Surrogate-model predictions

| formula | method | remark | work of separation [J/m²] |
|---|---|---|---|
| cubic ZnGa2O4(100) on tetragonal BiOF(001) | ML-predicted r2SCAN+rVV10 | - | 1.1 |
| bcc V(110) on tetragonal SrMoO4(112) | ML-predicted r2SCAN+rVV10 | this method failed a lab check: work of separation | 2.6 |
| fcc Pd(111) on monoclinic CoGe(110) | ML-predicted r2SCAN+rVV10 | - | 3.6 |
| fcc Pt(100) on trigonal TiSe2(0001) | ML-predicted r2SCAN+rVV10 | - | 1.5 |
| orthorhombic Mo2C(010) on orthorhombic Ta3N5(001) | ML-predicted r2SCAN+rVV10 | this method failed a lab check: work of separation | 3.2 |
| Na(110)/IrSi(011) interface | ML-predicted r2SCAN+rVV10 | this method has passed no lab check, and failed one on pairs that react | 1.6 |
| hexagonal Ru2B3(10-11) on cubic TlBr(110) | ML-predicted r2SCAN+rVV10 | this method failed a lab check: work of separation | 0.8 |
| hexagonal Hf2S(10-10) on trigonal TiTe2(0001) | ML-predicted r2SCAN+rVV10 | - | 0.6 |
| tetragonal Mo5Ge3(110) on rhombohedral InSe(0001) | ML-predicted r2SCAN+rVV10 | this method failed a lab check: work of separation | 1.2 |
| ilmenite-type CaSnO3(01-12) on monoclinic CaGa4O7(100) | ML-predicted r2SCAN+rVV10 | - | 1.6 |
| P4mm BaTiO3(100) on I-42d AgAlS2(101) | ML-predicted r2SCAN+rVV10 | - | 1.4 |
| Cmcm Hf3AlN(010) on P63/mmc BN(0001) | ML-predicted r2SCAN+rVV10 | this method failed a lab check: work of separation | 0.4 |
| orthorhombic TiSi(210) on rhombohedral PdCoO2(01-15) | ML-predicted r2SCAN+rVV10 | - | 3.2 |
| hexagonal Pt2Ge(10-10) on fcc Ag(110) | ML-predicted r2SCAN+rVV10 | - | 2.4 |
| cubic Ir(110) on B2 TbMg(100) | ML-predicted r2SCAN+rVV10 | - | 5 |
| Ca(111)/V2O5(001) interface | ML-predicted r2SCAN+rVV10 | this method failed a lab check: a work of adhesion's change between two substrates | 3.5 |